Surrogate-model predictions

Task: estimate the surrogate r2SCAN+rVV10 result for the C-terminated W2C(110)/AgMg(110) interface (remark: this method has passed no lab check, and failed one on pairs that react).
Answer: interface separation energy 2.18 J/m2

Q: What does surrogate r2SCAN+rVV10 give for TaTe4(100) covered by LiPd(10-11)?
A: The work of separation per unit area is 1.5 J/m2.

Q: What does surrogate r2SCAN+rVV10 give for MgB2(10-11) covered by cubic NbN(100)?
A: The work of separation per unit area is 1.96 J/m2.

Task: estimate the surrogate r2SCAN+rVV10 result for Hf3Te2(001) covered by Rh(111).
Answer: work of separation per unit area 1.56 J/m2

Q: What does surrogate r2SCAN+rVV10 give for PrMg2(111) covered by ZrRh3(111)?
A: The work of separation per unit area is 3.28 J/m2.

Q: What does surrogate r2SCAN+rVV10 give for Cmcm FeAl6(111) on Fm-3m Al(110)?
A: The work of separation per unit area is 1.79 J/m2.

Q: What does surrogate r2SCAN+rVV10 give for YFeO3(110) covered by TiIr3(111) (remark: this method failed a lab check: work of separation)?
A: The work of separation per unit area is 2.48 J/m2.

Task: estimate the surrogate r2SCAN+rVV10 result for I41/amd Sn(100) on Fm-3m Co2FeGa(100).
Answer: work of separation per unit area 2.92 J/m2